Estimates for ideal, clean interfaces

formula & method & remark & work of separation [J/m²] \\
\hline
film of fcc Pt(111) on NaCl-type LaBi(100) & estimated r²SCAN+rVV10 & - & 2.63 \\
film of orthorhombic BaPd(010) on B2 ErMg(110) & estimated r²SCAN+rVV10 & - & 1.15 \\
Ca(001) on C(110) (diamond structure) & estimated r²SCAN+rVV10 & this method failed its lab check & 2.8 \\
Cu(111) on Mg-ended MgB2(0001) (aluminium diboride structure) & estimated r²SCAN+rVV10 & this method has passed no lab check, and failed one on pairs that react & 2.82 \\
film of tetragonal MoSi2(001) on tetragonal TiAl(001) & estimated r²SCAN+rVV10 & - & 4.85 \\
film of cubic HfN(100) on orthorhombic Ca2SnO4(010) & estimated r²SCAN+rVV10 & this method failed a lab check: work of separation & 2.72 \\
film of cubic CoSi2(111) on cubic Laves phase YNi2(111) & estimated r²SCAN+rVV10 & - & 3.69 \\
film of cubic YSe(100) on tetragonal Ba2CaWO6(110) & estimated r²SCAN+rVV10 & this method failed a lab check: work of separation & 1.63 \\